# Approximate values from a learned model for known or invented materials (not calculations)

## InAs/CdS0.5Te0.5 heterojunction, strained to GaSb (001)
ML-HSE06 + spin-orbit coupling results
predicted second layer's gap: 1.31 eV